# Approximate values from a learned model for materials that may not exist (not first-principles results)

When Co2Si on a ZnS(001) substrate is calculated with ML-r²SCAN, the interface energy is 1.72 J/m². We ran ML-HSE06 on interstitial H in NbSbO4 (space group Pna21) (remark: further charges may be stable) and found that its transition level above valence band (0/-1) is 3.32 eV. When VAu2 on an AlGaAs2(110) substrate is calculated with ML-r²SCAN, the interface energy is 0.77 J/m². When HfAl2N2 (space group #164) is calculated with ML-r2SCAN+D4, the estimated band gap is 0.00 eV. When the (310) surface of CsAmCl3 (space group P4/mbm) is calculated with ML-r2SCAN+rVV10, the surface energy is 0.33 J/m2. When crystalline Ta3NbC4 on amorphous ZrO2 is calculated with ML-r²SCAN (remark: a learned potential made the glass), the unrelaxed work of separation is 2.01 J/m². When the YVO4(100)/W(110) interface is calculated with ML-r2SCAN+rVV10 (remark: this method failed a lab check), the work of separation is 1.44 J/m². We ran ML-r2SCAN+rVV10 on InGe2O2 (space group #164) and found that its formation energy is -1.09 eV/atom. We ran ML-r²SCAN on the a-SiO2/a-HfO2 interface with Ac–Zr oxide interlayer (cation ratio 75:25) (remark: a learned potential made the glass; this method failed a lab check; the HfO2 is largely crystalline) and found that its threshold shift is -0.507 V. We ran ML-r2SCAN+rVV10 on Mn2As3SeS8 (space group #166) and found that its estimated band gap is 0.37 eV. We ran ML-HSE06 on Cd3Zn3(FeO3)4 (space group #146) and found that its estimated band gap is 2.96 eV. When Cl on S's site in Ag2GeTeS2 (space group Imm2) is calculated with ML-r2SCAN+rVV10 with HSE06 band edges (remark: further charges may be stable), the transition level above valence band (0/-1) is 0.71 eV.